SrZnSn(AsO4)2 (P-1) by ML-r²SCAN → bulk over shear modulus 1.9
CaNi2Sb2 (P4/nmm) by ML-r²SCAN → reflectance (450 nm) 36 %